Machine-learning estimates, not calculations

We ran ML-HSE06 on Al on Hf's site next to P on O's site in ferroelectric orthorhombic HfO2 and found that its binding energy associated with Al_Hf(-1) + P_O(+3) → Al_Hf–P_O(+2) is 2.49 eV.